Estimated by a model fitted to DFT

Cmcm ScSi(010) on Pnma ZrPtGe(100) was studied in ML-estimated r²SCAN+rVV10, where its work of separation equals 3.07 J m⁻².
Within ML-estimated r²SCAN+rVV10, P-6m2 ZrTe(10-10) on I-4 Zr3Te(110) is found to have a work of separation of 2.31 J m⁻².
AgMg(110) on OsO2(101) (rutile structure) was studied in ML-estimated r²SCAN+rVV10 (remark: this method has passed no lab check, and failed one on pairs that react), where its work of separation equals 2.16 J m⁻².
Within ML-estimated r²SCAN+rVV10, Fd-3m LaRu2(111) on P-3m1 MgCl2(0001) (remark: this method failed a lab check: work of separation) is found to have a work of separation of 0.4 J m⁻².